Estimated by a model fitted to DFT

| Formula | Method | Remark | W_sep [J/m²] |
|---|---|---|---|
| SrHg(110) grown on Ti(101̄0) | surrogate r2SCAN+rVV10 | - | 2 |
| Zr₅Al₃C(101̄0) grown on orthorhombic SrZrO₃(001) | surrogate r2SCAN+rVV10 | this method failed a lab check: work of separation | 2.1 |
| LaB₆(111) grown on AlInAs₂(100) [zincblende (110)] | surrogate r2SCAN+rVV10 | this method failed a lab check: work of separation | 0.8 |
| CuScO₂(112̄0) grown on Ba₂ZnO₃(001) | surrogate r2SCAN+rVV10 | - | 1.5 |
| Cs(110) grown on GaS(0001) | surrogate r2SCAN+rVV10 | this method failed a lab check: work of separation | 0.6 |
| Mg(0001)/diamond-type C(001) interface | surrogate r2SCAN+rVV10 | this method failed its lab check | 2.4 |
| P-3m1 Ta2C(10-10) on Pm-3m TbZn(100) | surrogate r2SCAN+rVV10 | - | 4.3 |
| HoAs(100) grown on Si₃Ge(112) [diamond structure (110)] | surrogate r2SCAN+rVV10 | this method failed a lab check: work of separation | 1.3 |
| IrO₂(110) grown on TbHg(110) | surrogate r2SCAN+rVV10 | - | 4.3 |
| Cr₃C₂(100) grown on SrZnF₄(001) | surrogate r2SCAN+rVV10 | this method failed a lab check: work of separation | 1.4 |
| PtSn(101̄1) grown on Si(110) | surrogate r2SCAN+rVV10 | this method failed a lab check: work of separation | 2.6 |
| TaAs(001) grown on Pd(111) | surrogate r2SCAN+rVV10 | - | 5.4 |
| Ni₂In₃(101̄0) grown on Cu₃Sn(001) | surrogate r2SCAN+rVV10 | - | 2.7 |
| Lu₂Si₂O₇(010) grown on AgScO₂(011̄2) | surrogate r2SCAN+rVV10 | - | 1.5 |
| NbP(001) grown on CuSbS₂(100) | surrogate r2SCAN+rVV10 | this method failed a lab check: work of separation | 3.1 |
| Sb(0001)/Si₂N₂O(110) interface | surrogate r2SCAN+rVV10 | this method failed its lab check | 0.6 |
| DyH₂(110) grown on CaS(100) | surrogate r2SCAN+rVV10 | this method failed a lab check: work of separation | 0.5 |
| Ti₅Al₂C₃(0001) grown on MnIr(101) | surrogate r2SCAN+rVV10 | - | 4.7 |
| cubic ZnS(111)B grown on CaCd₂As₂(0001) | surrogate r2SCAN+rVV10 | - | 0.7 |
| Th(100) grown on TaC(100) | surrogate r2SCAN+rVV10 | - | 2.7 |
| SrGa₄(112) grown on TiGa₃(001) | surrogate r2SCAN+rVV10 | - | 2.1 |
| TaN(101̄0) (P6̄m2) grown on YPO₄(100) | surrogate r2SCAN+rVV10 | this method failed a lab check: work of separation | 0.6 |
| AgIn₅Se₈(001) grown on BaZnF₄(110) | surrogate r2SCAN+rVV10 | - | 0.3 |
| MgAu(110) grown on Bi(0001) | surrogate r2SCAN+rVV10 | - | 0.8 |
| LaYO₃(110) grown on Ba₂BiSbO₆(0001) | surrogate r2SCAN+rVV10 | - | 1.8 |
| Fm-3m Ir(111) on P6222 TaGe2(10-11) | surrogate r2SCAN+rVV10 | - | 4.1 |
| CaMoO₄(112) grown on KLaO₂(0001) | surrogate r2SCAN+rVV10 | - | 0.4 |
| Tc(0001) grown on Bi₂O₂Se(103) | surrogate r2SCAN+rVV10 | this method failed a lab check: work of separation | 2.2 |
| Nb(110) grown on TaN(101̄0) (P6̄2m) | surrogate r2SCAN+rVV10 | - | 5.1 |
| Fd-3m Pd13Te3(100) on P42/mnm TiO2(100) | surrogate r2SCAN+rVV10 | this method failed a lab check: work of separation | 0.9 |
| TaTe₄(110) grown on K₂PdCl₆(110) | surrogate r2SCAN+rVV10 | this method failed a lab check: work of separation | 0.4 |
| BaAgP(0001) grown on LaNbO₄(221̄) | surrogate r2SCAN+rVV10 | - | 0.6 |